Estimates from a network trained on simulations for known or invented materials (not calculations):

compound; symmetry; functional; hole density of states mass [m_e]
Ca2SiO4; Fd-3m, no. 227; ML-r²SCAN; 5.7
SrZnV4O12; P2_1/c, no. 14; ML-r²SCAN; 10.4
Cs3RbHfO4; Ima2, no. 46; ML-r²SCAN+rVV10; 6.3
Mo2OF3; Cmcm, no. 63; ML-r²SCAN+U; 5.7
C10H8CoN6O4S2; P-1, no. 2; ML-r²SCAN+rVV10; 7.8
Rb2LiScF6; Fm-3m, no. 225; ML-r²SCAN; 18.6
Cs2Ag2PaTe4; C2/m; ML-r²SCAN+rVV10; 13.8
C12H10Li2N4O10; P2_1/m, no. 11; ML-r²SCAN+rVV10; 8.8
Ag3Sc(AsO4)2; C2/m, no. 12; ML-r²SCAN; 6.9
Na3CeY2S6; C2/m; ML-r²SCAN; 19.7
HgFeV(P2O7)2; P1; ML-r²SCAN+U; 10.4
BaSrLuBiO6; F-43m, no. 216; ML-r²SCAN; 6.1
K2Cu2Cl7; P-1, no. 2; ML-r²SCAN+rVV10; 7.0
Al2V2Br2OF7; Imma, no. 74; ML-r²SCAN+U; 10.4
Cd2P2O7; C2/c, no. 15; ML-r²SCAN; 4.0
C22F12Te4; C2/c, no. 15; ML-r²SCAN+rVV10; 3.59